Estimated by a model fitted to DFT

Within estimated HSE06, molybdenum interstitial migration in zinc-blende BAs [F-43m] (charge state +2) is found to have a migration barrier of 2.12 eV.